Output of a DFT surrogate for real and hypothetical materials.

Calculations on V_Ag in BaCaAg₂Te₂F₂ (space group P4mm, no. 99) with ML-HSE (remark: further charges may be stable) yield a charge-state transition level (0/-) under the CBM of 2.21 eV.
With ML-r²SCAN, we obtain for Mg₁₅In₄Al (space group P4/mmm, no. 123) an imaginary part of the interband dielectric function at 1.5 eV of 35.4.
Calculations on Sc₄Pt₂Zn₃ (space group P3̄m1, no. 164) with ML-r²SCAN yield an imaginary part of the interband dielectric function at 3 eV of 8.5.
Calculations on Tl₂V₉SnHgSe₁₂ (space group R3m, no. 160) with ML-r2SCAN+rVV10 and r2SCAN yield a largest energy harvesting figure of merit e31,f²/ε of 0.50 GPa.
Calculations on LuIn₃Te₃ (space group R3̄, no. 148) with ML-r2SCAN+rVV10 yield a C13 of 17 GPa.
With ML-r2SCAN+rVV10, we obtain for amorphous Ga42Ag34Te16Al8 oxide (remark: a learned potential made the glass) a mean coordination of the cations of 4.60.
With ML-r2SCAN shifted to the HSE06 gap, we obtain for LaCeO₂Te (space group P3m1, no. 156) a n(0) of 2.33.
With ML-r2SCAN+rVV10 and r2SCAN, we obtain for Na2CdI4 (space group I-4) a largest thickness-shear coupling k² of 15.0 %.